{"formula": "tetragonal Mg2Pd2Ag", "sg": "P4/mbm", "case": "neutral magnesium monovacancy (VMg), at the Mg-rich extreme", "xc": "ML-DFT-r2SCAN", "formation energy [eV]": 2.0}
{"formula": "AcCuAs2", "sg": "P4/nmm", "case": "(001) surface", "xc": "ML-RPBE", "E_ad of H using RPBE [eV]": -0.1}
{"formula": "In0.0625Ga0.9375P0.3125Sb0.6875/Al0.375In0.625P interface on AlAs0.4375Sb0.5625(001)", "xc": "ML-HSE06 + spin-orbit coupling", "remark": "this method failed a lab check", "E_c(second layer) - E_c(first layer) [eV]": 0.1}
{"formula": "orthorhombic Li4Cr3Pt", "sg": "Pmm2", "xc": "ML-DFT-r2SCAN", "bare plasma frequency ω_pl [eV]": 2.8}
{"formula": "melt-quenched amorphous B27.6Ca15.5O56.9", "xc": "ML-r²SCAN+rVV10", "remark": "a learned potential made the glass", "E_form [eV atom⁻¹]": -2.9}
{"formula": "rhombohedral Ba3BeO4", "sg": "R3m", "case": "T/K = 300", "xc": "ML-DFT-r2SCAN", "k_L (no isotope scattering) [W m⁻¹ K⁻¹]": 1.4}
{"formula": "tetragonal BaSrCa2Sb2O", "sg": "I4mm", "xc": "ML-r²SCAN and r²SCAN+rVV10", "ε_inf": 7.6}
{"formula": "face-centered cubic palladium", "case": "single vanadium impurity atom", "xc": "ML-DFT-r2SCAN", "solution energy relative to the elemental solute [eV]": -1.5}
{"formula": "monoclinic La2AlGaO6", "sg": "P21/c", "xc": "ML-DFT-r2SCAN", "hole eff. mass [m_e]": 1.9}
{"formula": "copper(111)/β-YF3-structured yttrium fluoride (111) interface", "xc": "ML-r²SCAN+rVV10 with HSE06 band edges", "n-type Schottky barrier [eV]": 4.3}
{"formula": "cubic Ce3MnN", "sg": "Pm-3m", "xc": "ML-DFT-r2SCAN", "ΔE_f [eV atom⁻¹]": -0.6}
{"formula": "(11-1) monoclinic Sr3ZrSe5 surface", "sg": "P21/c", "case": "from the bulk band edges", "xc": "ML-DFT-HSE06", "ionization potential (IP) [eV]": 5.0}